{"formula": "rhombohedral MgRbBO3", "sg": "R-3m, rhombohedral", "xc": "ML-r2SCAN meta-GGA", "static relative permittivity": 7.4}
{"formula": "triclinic Np3KRb4O12", "sg": "P-1, triclinic", "xc": "ML-r2SCAN meta-GGA", "static relative permittivity": 11.9}
{"formula": "rhombohedral ScBO3", "sg": "R32, rhombohedral", "xc": "ML-r2SCAN meta-GGA", "static relative permittivity": 12.4}
{"formula": "orthorhombic BaAs2", "sg": "Pnma, orthorhombic", "xc": "ML-r2SCAN meta-GGA", "static relative permittivity": 19.6}
{"formula": "monoclinic CuLiSi2Te3", "sg": "Cm, monoclinic", "xc": "ML-HSE06 hybrid DFT", "static relative permittivity": 20.8}
{"formula": "triclinic MnC12N4H8Se2F2", "sg": "P-1, triclinic", "xc": "ML-r2SCAN+rVV10 and HSE06", "static relative permittivity": 4.21}
{"formula": "trigonal Tl6Ge2O7", "sg": "P-3, trigonal", "xc": "ML-r2SCAN meta-GGA", "static relative permittivity": 17.8}
{"formula": "Mg2Ni2PtCl12", "sg": "C2/m", "xc": "ML-r2SCAN+U+rVV10 and HSE06", "static relative permittivity": 5.21}
{"formula": "tetragonal ordered ZnSn0.75Ge0.25Sb2", "sg": "I-42d, tetragonal", "xc": "ML-r2SCAN and r2SCAN+rVV10", "static relative permittivity": 18.5}
{"formula": "tetragonal CuMn8Rb2K2Cl22", "sg": "I4_1/a, tetragonal", "xc": "ML-r2SCAN+U+rVV10 and HSE06", "static relative permittivity": 8.7}
{"formula": "orthorhombic Au4Tl2Se3", "sg": "Pmmn, orthorhombic", "xc": "ML-r2SCAN and r2SCAN+rVV10", "static relative permittivity": 21.7}
{"formula": "triclinic C12H14N2O3", "sg": "P-1, triclinic", "xc": "ML-PBE0", "static relative permittivity": 3.94}
{"formula": "Ruddlesden–Popper Nb2SrLi2O7", "sg": "I4/mmm, tetragonal", "xc": "ML-r2SCAN meta-GGA", "static relative permittivity": 93}
{"formula": "GaTl2Sb3", "sg": "Cc", "xc": "ML-r2SCANh", "static relative permittivity": 24.8}
{"formula": "orthorhombic YLaAc2S6", "sg": "Fmm2, orthorhombic", "xc": "ML-r2SCAN meta-GGA", "static relative permittivity": 16.5}
{"formula": "monoclinic AlGaSrO4", "sg": "Pm, monoclinic", "xc": "ML-r2SCAN meta-GGA", "static relative permittivity": 9.0}
{"formula": "tetragonal In9Zn3Rb3SbAs3Se16", "sg": "I-4, tetragonal", "xc": "ML-r2SCAN+rVV10", "static relative permittivity": 12.4}
{"formula": "monoclinic ordered Ba0.5Sr0.25Ca0.25O", "sg": "P2/m, monoclinic", "xc": "ML-r2SCAN meta-GGA", "static relative permittivity": 34.7}
{"formula": "Be4Te3Se", "sg": "P-43m", "xc": "ML-r2SCAN and r2SCAN+rVV10", "static relative permittivity": 8.2}
{"formula": "monoclinic TaGaO4", "sg": "C2/m, monoclinic", "xc": "ML-r2SCAN meta-GGA", "static relative permittivity": 14.1}
{"formula": "Mg3Cd2S5", "sg": "I-4m2", "xc": "ML-r2SCANh", "static relative permittivity": 7.0}
{"formula": "monoclinic TaAlO4", "sg": "P2/c, monoclinic", "xc": "ML-r2SCAN meta-GGA", "static relative permittivity": 18.6}
{"formula": "tetragonal Na2SrZnS2F2", "sg": "P4mm, tetragonal", "xc": "ML-r2SCAN meta-GGA", "static relative permittivity": 10.6}
{"formula": "monoclinic Li4Sc3MnP4O16", "sg": "Pm, monoclinic", "xc": "ML-r2SCAN+U, with HSE06's ε∞", "static relative permittivity": 9.9}
{"formula": "tetragonal CrInNiS4", "sg": "P4_122, tetragonal", "xc": "ML-r2SCAN+U and HSE06", "static relative permittivity": 12.2}
{"formula": "orthorhombic SnCuYSe3", "sg": "Cmcm, orthorhombic", "xc": "ML-r2SCAN and r2SCAN+rVV10", "static relative permittivity": 49.7}
{"formula": "trigonal Sr6N3BrF2", "sg": "P-3m1, trigonal", "xc": "ML-r2SCAN meta-GGA", "static relative permittivity": 16.8}
{"formula": "RhInS3", "sg": "Ama2", "xc": "ML-r2SCAN and r2SCAN+rVV10", "static relative permittivity": 12.4}
{"formula": "Mg2Ti3Zr2O12", "sg": "P-1", "xc": "ML-r2SCAN meta-GGA", "static relative permittivity": 28.8}
{"formula": "Na3TaO4", "sg": "C2/m", "xc": "ML-r2SCAN meta-GGA", "static relative permittivity": 13.5}
{"formula": "cubic ordered In0.25Al0.75Sb", "sg": "P-43m, cubic", "xc": "ML-HSEsol", "static relative permittivity": 12.0}
{"formula": "elpasolite GaNaRb2F6", "xc": "ML-r2SCAN meta-GGA", "static relative permittivity": 5.98}